# Estimates from a network trained on simulations for real and hypothetical materials (not simulated directly)

the EuYSi₂O₇ (001) surface in #5 was studied in ML-DFT-r2SCAN, where its E_vac − E_VBM equals 6.50 eV. copper dialuminide (110) [I4/mcm]/lanthanum gallate (110) [Pnma] was studied in ML-r2SCAN+rVV10 with HSE06 band edges (remark: this method failed a lab check), where its n-SBH equals 1.62 eV. ScPaTiO₆ in #11 was studied in ML-DFT-r2SCAN, where its effective mass of holes equals 2.00 m0. The point defect Sn_{Ga} in MgGaF₅ in #20 was studied in ML-DFT-HSE06 (remark: further charges may be stable), where its charge-state transition level (0/-1) referenced to the VBM equals 6.42 eV. 63SiO₂-29.5Ta₂O₅-7.5Y₂O₃ glass (mol%) was studied in ML-DFT-r2SCAN (remark: a learned potential made the glass), where its formation energy equals -3.02 eV per atom. Ca₂MnO₃(MoO₄) in #146 was studied in ML-r2SCAN+U, where its E_f equals -2.53 eV per atom. C₁₇H₂₀F₂Br₄O₃S in #1 was studied in ML-r2SCAN+rVV10, where its estimated E_g equals 3.86 eV. Cu3Cd(OH)6Cl2 in R-3m was studied in ML-r2SCAN and HSE06, where its low-frequency dielectric constant equals 7.1. Within ML-DFT-r2SCAN, CsAcZnSe₃ in #63 is found to have an average LTC at 300 K excluding isotope scattering, from r2SCAN Boltzmann transport calculations of 0.89 W/m·K. Within ML-HSE06 with spin-orbit coupling, Ca₂Bi₂S₅ in #14 is found to have an estimated E_g of 1.76 eV. ruthenium aluminide on a beryllium telluride (001) substrate was studied in ML-DFT-r2SCAN, where its interfacial energy γ equals 1.04 J m⁻². Within ML-HSE06 + spin-orbit coupling, the Ga₀.₈₁₂₅Al₀.₁₈₇₅N/Ga₀.₈₇₅In₀.₁₂₅N interface on Al₀.₆₂₅Ga₀.₃₇₅N(0001) (remark: this method failed a lab check) is found to have an E_c(In₀.₁₂₅Ga₀.₈₇₅N) - E_c(Al₀.₁₈₇₅Ga₀.₈₁₂₅N) of -0.61 eV. Alᵢ diffusion in B₃AlSb₄ in #215 (ion charge: 3, path: the easiest) was studied in ML-r2SCAN+rVV10 on a learned potential's paths, where its activation barrier for hopping equals 0.76 eV. Within ML-DFT-r2SCAN, the Mg₃Hg₂Se₅ (051) surface in #44 (from the bulk band edges) is found to have an E_vac − E_VBM of 6.00 eV. Within ML-DFT-r2SCAN, the Ta₇WGe₁₆ (101) surface in #16 is found to have a surface energy of 1.35 J m⁻². Within ML-HSE06 + spin-orbit coupling, the AlAs₀.₀₆₂₅P₀.₁₈₇₅Sb₀.₇₅/MgTe₀.₅S₀.₅ interface on ZnTe(001) (remark: this method failed a lab check) is found to have an E_c(MgS₀.₅Te₀.₅) - E_c(AlAs₀.₀₆₂₅P₀.₁₈₇₅Sb₀.₇₅) of 0.24 eV.